Estimates, from a fitted model

Columns: ML-estimated band gap [electronvolts]; ML-estimated heat conductivity [W/(cm K)]; ML-estimated Debye θ [K]; ML-estimated volume per atom [Å³]
NaTi1.9V0.1O4 is 1.06, 0.030, 620, 10.8
Ag₅CsS₂Se₃Sn₂ is 1.23, 0.0018, 150, 25
Yb2AsCd3BrO7 is 2.96, 0.023, 310, 15.1
Cu₃LaO₁₂P₄ is 3.22, 0.018, 380, 12.9
AlNiO₄Sc is 3.48, 0.062, 630, 10.3
Ta₀.₂₅Nb₀.₇₅O₂ is 0.38, 0.025, 540, 11.7
Cs₀.₃Rb₀.₇SnI₃ is 1.49, 0.0030, 110, 43
Gd₄LaS₉Sb is 1.96, 0.0070, 270, 23
Rb4Na9Bi4S12 is 2.09, 0.0065, 190, 27
CsGeLa₃Se₇ is 2.15, 0.0056, 200, 29
Cs₃Sb₀.₄Bi₁.₆Cl₉ is 2.95, 0.0030, 140, 33
B₅BaO₉Rb is 4.28, 0.026, 350, 12.8
SmCdSClO is 2.85, 0.017, 250, 20
Ta₀.₉Nb₀.₁Tl₂AgS₄ is 2.11, 0.0045, 130, 26
tetragonal FMnSeSr (space group P4/nmm) is 2.10, 0.033, 280, 20
As₃FeIn₂O₁₂ is 2.84, 0.041, 390, 13.3
Hg₀.₇₅Sn₀.₂₅Br₂ is 2.86, 0.0036, 110, 33
ZrFe0.17Te0.1Se1.9 is 0.31, 0.016, 230, 24
tetragonal ClSSm (space group P4/nmm) is 2.77, 0.016, 280, 23
MgCa0.4Cd3.6Se5 is 2.37, 0.021, 190, 28
SmO2 is 4.56, 0.050, 420, 13.4
Ca2AgSbS3.6Se0.4 is 1.98, 0.0066, 260, 23
Be₂.₉Zn₀.₁N₂ is 3.88, 0.20, 1200, 7.0
Ba₃S₉SeY₂ is 2.43, 0.014, 260, 26
O₂TlTm is 2.64, 0.019, 250, 16.5
BiCl₀.₃Br₀.₇ is 0.38, 0.0060, 110, 33
Mg₂.₄Ni₁.₆P₆S₁₉ is 2.05, 0.029, 260, 22
GeLi₂O₄Sr is 5.73, 0.035, 490, 11.8
LiAsSe1.9Te0.1 is 1.11, 0.011, 210, 22
Cs₂SnBr₀.₈Cl₅.₂ is 4.14, 0.0063, 130, 32
CaMo₂O₉Te is 3.26, 0.014, 320, 13.9
Li2Zr6S13 is 1.84, 0.022, 310, 21